Machine-learning estimates, not calculations

Task: estimate the estimated r²SCAN+rVV10 result for orthorhombic RuSb2(010) with a fcc Ag(111) overlayer (remark: this method failed a lab check: work of separation).
Answer: work of separation 1.4 J/m^2